Provenance: each value below was estimated by a machine-learned model emulating the named method, and none was calculated or measured. Some random noise has been added.

In this work, the binding energy for a single Ni atom replacing Si adjacent to a single Hf atom replacing Si in Si (remark: all defects neutral) at the ML-HSE06 level is 1.4 eV.
The table lists the ML-HSE06 neutral-state binding energy for a defect pair in SiGe, ordered as zinc blende (the real alloy is random) with a single Zr interstitial next to the Bi_Ge substitutional defect as about 0.55 eV.
The ML-HSE06 result for the pair binding energy of B substituting for Ge in the first coordination shell of an interstitial Sc atom in SiGe (F-43m) (remark: all defects neutral) is 1.6 eV.
The short answer is that the ML-r2SCAN segregation energy (best interface site versus semiconductor bulk, negative values favour pile-up) for the Pd (fcc)/SiGe(001) interface with substitutional Bi (remark: an idealized interface) is about -1.5 eV.
In ML-HSE06, the pair stabilization energy (energy saved by combining two neutral defects into a neutral complex) associated with the nearest-neighbour pair of Fe substituting for Ge and substitutional La on the Ge site in Ge is 1.6 eV.
If you need the interfacial segregation energy for the Y3Au2/Si(001) heterointerface hosting substitutional P on the Si site (remark: an idealized interface), ML-r2SCAN gives about -0.8 eV.
The pair dissociation energy (energy needed to split the neutral pair into isolated neutral defects) obtained with ML-HSE06 for the first-neighbour pair formed by Na at a site normally held by Sn and an interstitial N atom in SnO (P4/nmm) is 0.9 eV.
ML-HSE06 predicts the neutral-pair binding energy for Se occupying one O site and one Au atom in an interstitial position in adjacent positions in the GeO2 (P42/mnm) lattice to be about 0.2 eV.
Method: ML-HSE06; property: pair stabilization energy (energy saved by combining two neutral defects into a neutral complex); structure: SiGe (F-43m) with substitutional Sn on the Si site sitting right next to an extra Sc atom between lattice sites; value: 0.50 eV.
With the ML-HSE06 functional, the overall binding energy for a dopant-vacancy complex of composition MgSeV in germanium (remark: all defects neutral) works out to about 4.0 eV.
The defect-pair binding energy (all species neutral, positive for attraction) that ML-HSE06 assigns to substitutional Si on the Ge site as a nearest neighbour of a substitutional Bi atom in Ge is about 0.2 eV.
The complex binding energy (sum of the two neutral formation energies minus that of the neutral pair) that ML-HSE06 assigns to a single S atom replacing O and an interstitial vanadium atom in adjacent positions in the monoclinic ZrO2 lattice is 0.26 eV.
Within the ML-r2SCAN approximation, the segregation energy (negative when the best interface site is more stable than a site inside the semiconductor) for an interstitial Li atom at the interface of Hf5Ga3 on Si(001) (remark: an idealized interface) takes the value about -1.13 eV.
